Compound; Method; Remark; Electron barrier [eV]
P21/m Pt6Si5(001) on C2/m As2Te3(001); ML-r²SCAN+rVV10 with HSE06 band edges; this method failed a lab check; 0.21